Surrogate-model predictions

ML-estimated r2SCAN+rVV10 gives Fdd2 Y3Ge5(010) with a Fm-3m Ag(111) overlayer an interfacial work of separation of 1.56 J m-2.